Surrogate-model predictions

## monoclinic HfO2 (P21/c), Sc occupying one Hf site and N on the O sublattice side by side
ML-estimated HSE06 results
charge-conserving binding energy for N_O(+3) + Sc_Hf(-1) → N_O–Sc_Hf(+2): 1.29 eV

## SiC (F-43m), S_i^-2, 3C
ML-estimated HSE06 results
migration barrier: 1.92 eV

## m-ZrO2, missing O atom beside Re replacing a Zr atom
surrogate HSE06 results
remark: shallow levels aren't counted
distance of the +4/+3 level below the conduction band: 2.85 eV